Surrogate-model predictions

formula; symmetry; system; theory; result
CuAu-I ordered InGaAs2; P-4m2; interstitial Co next to interstitial Fe, an ordered alloy; estimated hybrid DFT (HSE06); binding energy of the complex (positive means attraction) for Co_{i}^{+1} + Fe_{i}^{+1} ⇌ (Co_{i}-Fe_{i})^{+2} -0.1 eV
cubic gallium arsenide; -; Li_{i}-Y_{Ga} pair; estimated hybrid DFT (HSE06); binding energy of the complex (positive means attraction) for neutral defects 0.1 eV
beta-Ga2O3; C2/m; Hf on Ga's site next to Ta on Ga's site; ML-predicted hybrid DFT (HSE06); binding energy of the complex (positive means attraction) for EF = Ev + Eg/2 -0.62 eV
diamond cubic silicon; Fd-3m; Cr_{i}-As_{Si} pair; surrogate hybrid DFT (HSE06); binding energy of the complex (positive means attraction) for p-type limit, EF = Ev -0.41 eV
alpha-alumina; R-3c; Cu_{i}-W_{Al} pair; ML-hybrid DFT (HSE06); binding energy of the complex (positive means attraction) for W_{Al}^{-2} + Cu_{i}^{-1} ⇌ (W_{Al}-Cu_{i})^{-3} 1.51 eV
monoclinic zirconia; -; K_{i}-N_{O} pair; estimated hybrid DFT (HSE06); binding energy of the complex (positive means attraction) for N_{O}^{+2} + K_{i}^{+1} ⇌ (N_{O}-K_{i})^{+3} -0.21 eV
wurtzite AlN; P63mc; Fe on Al's site next to Mg on Al's site; surrogate hybrid DFT (HSE06); binding energy of the complex (positive means attraction) for Fe_{Al}^{+1} + Mg_{Al}^{0} ⇌ (Fe_{Al}-Mg_{Al})^{+1} 0.25 eV
bixbyite indium oxide; Ia-3; Sb_{In}-Li_{In} pair; estimated hybrid DFT (HSE06); binding energy of the complex (positive means attraction) for Li_{In}^{-2} + Sb_{In}^{+2} ⇌ (Li_{In}-Sb_{In})^{0} 1.71 eV
zinc blende cadmium telluride; -; Na_{Cd}-C_{Te} pair; ML-predicted hybrid DFT (HSE06); binding energy of the complex (positive means attraction) for C_{Te}^{0} + Na_{Cd}^{-1} ⇌ (C_{Te}-Na_{Cd})^{-1} 0.57 eV
CaF2; Fm-3m; interstitial Cu next to interstitial H; estimated hybrid DFT (HSE06); binding energy of the complex (positive means attraction) for Cu_{i}^{+1} + H_{i}^{+1} ⇌ (Cu_{i}-H_{i})^{+2} -0.07 eV
InGaZnO4; P2/m; Re on Zn's site next to Sc on In's site, an ordered alloy; estimated hybrid DFT (HSE06); binding energy of the complex (positive means attraction) for Re_{Zn}^{+3} + Sc_{In}^{0} ⇌ (Re_{Zn}-Sc_{In})^{+3} 0.07 eV
4H-SiC; P63mc; In on Si's site next to vanadium (V, which isn't a vacancy) on Si's site; estimated hybrid DFT (HSE06); binding energy of the complex (positive means attraction) for neutral defects 1.43 eV
HfO2; Pca21; Ca on Hf's site next to Y on Hf's site; ML-estimated hybrid DFT (HSE06); binding energy of the complex (positive means attraction) for neutral defects 0.61 eV
molybdenite (molybdenum disulfide); P63/mmc; Ge_{Mo}-Al_{Mo} pair; estimated hybrid DFT (HSE06); binding energy of the complex (positive means attraction) for Al_{Mo}^{-2} + Ge_{Mo}^{-1} ⇌ (Al_{Mo}-Ge_{Mo})^{-3} -0.3 eV
diamond-cubic Ge; Fd-3m; Al on Ge's site next to interstitial Be; ML-predicted hybrid DFT (HSE06); binding energy of the complex (positive means attraction) for Al_{Ge}^{-1} + Be_{i}^{0} ⇌ (Al_{Ge}-Be_{i})^{-1} 0.32 eV
ZB indium phosphide; -; Se_{P}-Ag_{In} pair; surrogate hybrid DFT (HSE06); binding energy of the complex (positive means attraction) for Ag_{In}^{-1} + Se_{P}^{+1} ⇌ (Ag_{In}-Se_{P})^{0} 0.61 eV
wurtzite GaN; P63mc; Si on Ga's site next to a vacancy of Ga; ML-predicted hybrid DFT (HSE06); binding energy of the complex (positive means attraction) for Si_{Ga}^{+1} + V_{Ga}^{-1} ⇌ (Si_{Ga}-V_{Ga})^{0} 0.89 eV
ceria (CeO2); Fm-3m; Sc on Ce's site next to interstitial Li; estimated hybrid DFT (HSE06); binding energy of the complex (positive means attraction) for neutral defects 3.36 eV
2H-tungsten disulfide; P63/mmc; O_{i}-F_{S} pair; estimated hybrid DFT (HSE06); binding energy of the complex (positive means attraction) for F_{S}^{-1} + O_{i}^{0} ⇌ (F_{S}-O_{i})^{-1} 1.79 eV
zircon-type hafnium silicate; -; Re_{Hf}-N_{O} pair; surrogate hybrid DFT (HSE06); binding energy of the complex (positive means attraction) for N_{O}^{0} + Re_{Hf}^{+1} ⇌ (N_{O}-Re_{Hf})^{+1} 1.68 eV
rutile titanium dioxide; -; V_{O}-Cl_{O} pair; ML-estimated hybrid DFT (HSE06); binding energy of the complex (positive means attraction) for Cl_{O}^{+1} + V_{O}^{+2} ⇌ (Cl_{O}-V_{O})^{+3} 0.26 eV
α-quartz germanium dioxide; -; Zr_{Ge}-S_{O} pair; surrogate hybrid DFT (HSE06); binding energy of the complex (positive means attraction) for S_{O}^{+2} + Zr_{Ge}^{0} ⇌ (S_{O}-Zr_{Ge})^{+2} 0.69 eV
wurtzite beryllium oxide; -; Li_{Be}-C_{O} pair; surrogate hybrid DFT (HSE06); binding energy of the complex (positive means attraction) for C_{O}^{0} + Li_{Be}^{-1} ⇌ (C_{O}-Li_{Be})^{-1} 0.09 eV
C (carbon); Fd-3m; O_{i}-N_{i} pair; ML-hybrid DFT (HSE06); binding energy of the complex (positive means attraction) for neutral defects 2.36 eV